# Predictions of a model fitted to DFT

crystal & theory & remark & n-type Schottky barrier height [eV] \\
\hline
V$_2$GaC (0001)/BaBr$_2$ (001) interface & ML-r2SCAN+rVV10 with HSE06 band edges & this method failed a lab check & 0.97 \\
P-6m2 NbN (10-10)/Fm-3m Cs2PtCl6 (100) & ML-r2SCAN+rVV10 with HSE06 band edges & this method failed a lab check & 2.31 \\
Fm-3m TiN(100) on P42/mnm SnO2(110), fit 3 & ML-r2SCAN+rVV10 with HSE06 band edges & this method failed a lab check & -0.47 \\
ThTe (110)/ZnTe (110) interface & ML-r2SCAN+rVV10 with HSE06 band edges & this method failed a lab check & 0.86 \\
P4/mmm MnAl(001) on I-42d AgAlS2(103), fit 2 & ML-r2SCAN+rVV10 with HSE06 band edges & this method failed a lab check & 1.35 \\
TiSi$_2$ (010) [Cmcm]/hexagonal CuAlO$_2$ (10$\bar{1}$0) interface & ML-r2SCAN+rVV10 with HSE06 band edges & this method failed a lab check & 1.33 \\
TiAl (110)/K$_2$PtS$_2$ (011) interface, fit 2 & ML-r2SCAN+rVV10 with HSE06 band edges & this method failed a lab check & 0.50 \\
AlB2-type YSi$_2$ (10$\bar{1}$0)/CaCN$_2$ (01$\bar{1}$2) interface & ML-r2SCAN+rVV10 with HSE06 band edges & this method failed a lab check & 2.45 \\